CaMg₂Se₈O₁₉ (P1, #1) by ML-r2SCAN with spin–orbit coupling -> SOC-induced valence-band spin splitting 0.61 meV
La14NbInO25 (C2) by ML-r2SCAN with spin–orbit coupling -> SOC-induced valence-band spin splitting 7.32 meV
Ho₂O₂(HfN₂) (P6₃/mmc, #194) by ML-r2SCAN with spin–orbit coupling -> SOC-induced valence-band spin splitting 0.00 meV
Pt₃P₂Se₈ (P3̄m1, #164) by ML-r2SCAN with spin–orbit coupling -> SOC-induced valence-band spin splitting 0.00 meV
perovskite DyVO₃ by ML-r2SCAN with spin–orbit coupling -> SOC-induced valence-band spin splitting 0.01 meV
IrSbS (P213) by ML-r2SCAN with spin–orbit coupling -> SOC-induced valence-band spin splitting 84.44 meV
PbNd₂Si₂Se₈ (Cc, #9) by ML-r2SCAN with spin–orbit coupling -> SOC-induced valence-band spin splitting 29.11 meV
Rb₂TlGa₃F₁₂ (R3̄m, #166) by ML-r2SCAN with spin–orbit coupling -> SOC-induced valence-band spin splitting 0.00 meV